Predictions of a model fitted to DFT for possibly hypothetical materials (not first-principles results):

ML-RPBE predicts that orthorhombic FeMnB3(131) (Cmcm, #63) has a ΔE_ads(OH) at the RPBE level of -0.40 eV.

ML-r2SCAN predicts that orthorhombic ZnPt3Y3(001) (Cmcm, #63) has a surface energy of 1.26 J m⁻².

ML-r²SCAN+rVV10 gives C15 ScNi2 (111) on top of cubic Xe (100) (remark: this method failed a lab check) an interface separation energy of 0.21 J m⁻².

ML-r2SCAN predicts that orthorhombic Hf9N10(221) (Cmmm, #65) has a surface energy of 1.65 J m⁻².

an ML model of a learned potential gives non-crystalline Sr0.54Ta0.23Si0.23O1.575 a density of 4.95 g cm⁻³.

ML-r²SCAN+rVV10 with HSE06 band edges gives P-62m Pt2Ge(10-11) on Pnma Sb2Se3(100) (remark: this method failed a lab check) an n-type Schottky barrier of 0.62 eV.

ML-HSE06 predicts that F vacancy in BaCuPoF (P4/nmm) (remark: further charges may be stable) has a (1+/0) CTL above the VBM of 1.10 eV.

ML-r²SCAN+rVV10 gives monoclinic Cs4Te3SeS2 (Pm, #6) an estimated band gap E_g of 1.06 eV.

ML-r2SCAN predicts that monoclinic WTl2O4 (C2/m, #12) has a conduction-band effective mass of 0.99 m_e.

ML-r2SCAN predicts that tetragonal Si16GaC14N (P-42m, #111) has a Tr(κ_L)/3 of the isotopically pure material at 300 K (BTE, r2SCAN functional) of 235 W/m-K.

ML-r2SCAN predicts that tetragonal Sn3AuRh4Sr2(210) (P-4m2, #115) has a work function of 3.71 eV.

ML-r²SCAN+rVV10 with HSE06 band edges gives hexagonal AlN (11-20) on top of cubic Si (110), coincidence cell 2 a VBM of AlN relative to Si of -2.89 eV.

ML-r2SCAN gives tetragonal In2PdIrBa (P4/nmm, #129) an estimated band gap E_g of 0.00 eV.

ML-r²SCAN+rVV10 gives zinc-blende GeSn(211) a surface energy of 0.97 J m⁻².

ML-r2SCAN gives hexagonal SrSb2O6(10-12) (P63/mcm, #193) a surface energy of 1.02 J m⁻².

ML-r²SCAN+D4 gives monoclinic VFe2Te4(22-1) (C2/m, #12) a surface energy of 0.35 J m⁻².

ML-r²SCAN+rVV10 gives hexagonal ZnS (0001)A [4H polytype] on top of hexagonal In2Se3 (10-10) (remark: this method failed a lab check) an interface separation energy of 0.79 J m⁻².

ML-HSE06 predicts that Zn2Ca3Nb2O12 (P-1) has an ε_s of 27.3.

ML-r²SCAN+rVV10 predicts that Mo (110)/fluorite-type NiSi2 (111) (remark: this method failed a lab check) has a work of interfacial separation per unit area of 3.90 J m⁻².

ML-r2SCAN predicts that monoclinic BiSn4Ba3 (P2/m, #10) has a shear modulus of 17.4 GPa.

ML-r2SCAN predicts that the VNi3/BeTe (110) interface has a specific interface energy γ_i of 1.30 J m⁻².

ML-r2SCAN gives KLi2Bi3Se6 (C2/m) a bulk elastic modulus of 36.0 GPa.

ML-r²SCAN with HSE06's shift predicts that non-crystalline silicon aluminum oxynitride (Al/(Si+Al) = 0.18, N/(N+O) = 0.48) (remark: a learned potential made the glass; this method failed a lab check) has an estimated Tauc optical gap of 5.24 eV.

ML-r²SCAN+rVV10 predicts that non-crystalline Pu0.44Ag0.06Te0.17S0.33 (remark: a learned potential made the glass) has a formation energy relative to the pure elements of -1.37 eV per atom.